Estimated by a model fitted to DFT

## LaGa₂(10-12) (P6/mmm) on a carbon(0001) (P6₃/mmc) substrate
surrogate r2SCAN+rVV10 results
interface separation energy: 0.71 J/m2

## LaPb₃(100) (Pm-3m) on a BaCu₂O₂(001) (I4₁/amd) substrate
surrogate r2SCAN+rVV10 results
remark: this method failed a lab check: work of separation
interface separation energy: 1.61 J/m2